About these data: all values are estimated by a machine-learned model of the named method and are neither calculated nor measured. Some random noise has been added.

The work of separation (relaxed separated slabs minus the joined interface, per unit area, with the impurity on its preferred side) for B-ended aluminium diboride-type HfB2(0001) covered first with F at a coverage of 0.42 ML and then with W(110) (remark: not checked against measurements), according to ML-r2SCAN, is 1.1 J/m².
The table lists the ML-r2SCAN+rVV10 work of separation for an overlayer of Ag(111) on Ta-ended TaB2(0001) (aluminium diboride structure) with F at 5.2 atoms per nm² at the buried interface (remark: this method has passed no lab check, and failed one on pairs that react) as about 1.6 J/m2.
Evaluating the relaxed work of separation (cost per unit area of detaching the film, with the impurity on the more favourable face) for the interface between Rh(001) and rutile-type IrO2(100) containing C at 4.7 atoms per nm² (remark: not checked against measurements) with ML-r2SCAN gives about 1.7 J/m2.
Based on ML-r2SCAN+rVV10, the separation energy per unit area (after relaxation, impurity kept on the side that minimizes the energy) for W2C(101) (ζ-Fe2N structure) covered first with H at a dose of 3.5e14 cm^-2 and then with Zn(0001) (remark: this method has passed no lab check, and failed one on pairs that react) is estimated at 2.07 J/m2.
The ML-r2SCAN+rVV10 work of separation (relaxed, with the impurity staying on whichever surface gives the lower energy) for Pt(111)/orthorhombic perovskite-type LaInO3(001) with a sheet density of 7.2e14 N atoms per cm² between film and substrate (remark: this method failed a lab check: a work of adhesion's change between two substrates) is 0.69 J/m².
